Machine-learning estimates, not calculations

crystal; theory; remark; work of separation [J/m^2]
Bi2Ru2O7(111) (Fd-3m) on an Ag2F(01-11) (P-3m1) substrate; estimated r2SCAN+rVV10; -; 1.33
Ce(001) bonded to N-terminated ε-TaN-structured TaN(11−21); estimated r2SCAN+rVV10; this method has passed no lab check, and failed one on pairs that react; 3.52
MgAg(111) (Pm-3m) on a ZrS2(0001) (P-3m1) substrate; estimated r2SCAN+rVV10; this method failed a lab check: work of separation; 1.11
Pm-3m NbIr3(100) on R-3c Ni3C(10-14); estimated r2SCAN+rVV10; -; 4.93
BaTiO3(010) (Amm2) on a Sr2NBr(10-14) (R-3m) substrate; estimated r2SCAN+rVV10; -; 0.74
IrO2(100) (P4_2/mnm) on a KHgF3(110) (Pm-3m) substrate; estimated r2SCAN+rVV10; this method failed a lab check: work of separation; 1.77
V(111) (Im-3m) on a ZrO2(101) (P4_2/nmc) substrate; estimated r2SCAN+rVV10; this method failed a lab check: work of separation; 2.38
Fm-3m Pt(100) on P21/m HfSe3(001); estimated r2SCAN+rVV10; this method failed a lab check: work of separation; 1.73
YPd3(111) (Pm-3m) on a ThRh3(100) (Pm-3m) substrate; estimated r2SCAN+rVV10; -; 3.43
RbH(100) (Fm-3m) on a BN(0001) (P6_3/mmc) substrate; estimated r2SCAN+rVV10; -; 0.26
Tc(0001) (P6_3/mmc) on a BaGeF6(01-12) (R-3m) substrate; estimated r2SCAN+rVV10; this method failed a lab check: work of separation; 0.73
Al(001) bonded to CaWO4(112); estimated r2SCAN+rVV10; this method failed a lab check: a work of adhesion's change between two substrates; 0.62
ZrPtGe(001) (Pnma) on an InSb(100) (F-43m) substrate; estimated r2SCAN+rVV10; this method failed a lab check: work of separation; 2.03
VRh3(110) (Pm-3m) on an AlNbO4(110) (C2/m) substrate; estimated r2SCAN+rVV10; this method failed a lab check: work of separation; 1.99
ThTe(111) (Pm-3m) on a ScSi(010) (Cmcm) substrate; estimated r2SCAN+rVV10; -; 1.65
Ru2Si(010) (Pnma) on a Cu2O(110) (Pn-3m) substrate; estimated r2SCAN+rVV10; this method failed a lab check: work of separation; 2.35
I41/amd Mo2N(001) on Fm-3m PaN(111); estimated r2SCAN+rVV10; -; 4.35
Ta5B6(010) (Cmmm) on a Rb2SnCl6(100) (Fm-3m) substrate; estimated r2SCAN+rVV10; this method failed a lab check: work of separation; 0.45
LaRh(010) (Cmcm) on a CoSi(100) (P2_13) substrate; estimated r2SCAN+rVV10; -; 2.34
Pnma Sb2S3(101) on P-4m2 InGaP2(001) [zincblende (100)]; estimated r2SCAN+rVV10; -; 0.53
Fe3O4(111) (Fd-3m) on a Th(111) (Fm-3m) substrate; estimated r2SCAN+rVV10; -; 2.75
Sb(0001) bonded to MoSi2(110); estimated r2SCAN+rVV10; this method has passed no lab check, and failed one on pairs that react; 1.29
SrF2(110) (Fm-3m) on a ZnSnAs2(100) (I-42d) substrate; estimated r2SCAN+rVV10; -; 0.55
Al(111) bonded to ReB2(11−20); estimated r2SCAN+rVV10; this method has passed no lab check, and failed one on pairs that react; 3.65